Output of a DFT surrogate for real and hypothetical materials (not simulated directly).

Compound, Method, Remark, W_sep [J m-2]
SrMoO3 (110) (cubic perovskite type) covered by Na (110), ML-r2SCAN+rVV10, this method failed a lab check, 1.1